Learned estimates of DFT results for materials that may not exist:

MgCd3O4 (P-43m), substitutional P impurity at the O site (PO) by ML-r2SCAN with HSE06 band edges (remark: further charges may be stable) -> donor level (+/0) above Ev 1.45 eV
Mg3TiO5 (P42/mcm) by ML-PBE0 -> ΔEf -2.91 eV atom⁻¹
monolayer TiS3 on HfN(100) by ML-r2SCAN+rVV10 with HSE06 band edges (remark: this method failed a lab check) -> electron Schottky barrier 0.07 eV
KIn3S5 (R32) by ML-hybrid DFT (HSE06) -> ε_inf 4.58
Er2Ni2Al (Immm), (011)-oriented surface by ML-DFT (r2SCAN) -> DFT-r2SCAN adsorption energy of atomic fluorine -2.89 eV
strontium orthogermanate (Pnma), Sr interstitial (Sr_i), optimal growth conditions for forming the defect by ML-r2SCAN with HSE06 band edges (remark: further charges may be stable) -> defect formation energy with EF halfway between the VBM and CBM 1.27 eV
barium peroxide (Pa-3), (100)-oriented surface by ML-DFT (r2SCAN) -> VBM depth below vacuum 3.67 eV
Ca3Ni (Immm) by ML-DFT (r2SCAN) -> modulus of rigidity (G) 13.3 GPa